Properties predicted by machine learning for real and hypothetical materials (not calculations)

According to ML-DFT (r2SCAN), NaAl3Te6 (R3m, rhombohedral) has a hole effective mass of 0.87 m_e.

According to ML-r²SCAN+rVV10, tetragonal TbVO4(100)/hexagonal BeO(10-10) (remark: this method failed a lab check) has an interface separation energy of 0.98 J/m^2.

At the ML-DFT (r2SCAN) level, crystalline Ru3Zr on an a-SiO2 substrate (remark: a learned potential made the glass) shows a work of adhesion Wad for rigid separation of 2.11 J/m^2.

According to ML-r²SCAN+U, Ni3Cr2O6 (C2/m) (remark: without LO-TO splitting) has a top zone-centre optical mode of 618 cm-1.

According to ML-DFT (r2SCAN), Li2CuSiO4 (C2/c, monoclinic) (for T = 300 K) has a monoisotopic lattice thermal conductivity of 5.5 W/m·K.

At the ML-r²SCAN+rVV10 and HSE06 level, MnH4C8S4 (I-4m2, tetragonal) shows a high-frequency relative permittivity of 3.89.

At the ML model of a dielectric-dependent hybrid+SOC level, the interface of CaxPb1−xSnO3 (x = 0.5) with PbZrxTi1−xO3 (x = 0.25) on Sr0.5Ca0.5Zr0.75Ti0.25O3(001) (remark: this method failed a lab check) shows a VBO (Ca0.5Pb0.5SnO3 − PbZr0.25Ti0.75O3) of -0.34 eV.

At the ML-r²SCAN and r²SCAN+rVV10 level, In2GaBTe6 (C2/m, monoclinic) shows a high-frequency relative permittivity of 10.1.

At the ML-DFT (r2SCAN) level, Ge2ON2 (Pnma, orthorhombic) shows a formation energy from the elements of -0.52 eV atom⁻¹.

At the ML-HSE06 on a learned potential's paths level, Cu_i migration in La3CuPdSe7 (P6_3, hexagonal) (ion charge: 1, path: the easiest) shows an activation energy for migration of 0.23 eV.

At the ML-DFT (r2SCAN) level, a (111)-oriented surface of V4Si2C (Pbam, orthorhombic) shows a surface energy σ of 2.66 J/m^2.

According to ML-r²SCAN with HSE06 band edges, the Mg self-interstitial in MgZnO2 (Pna2_1, orthorhombic) (Δμ at the growth limit of lowest defect ΔHf) (remark: further charges may be stable) has a formation energy (EF = Eg/2) of 1.63 eV.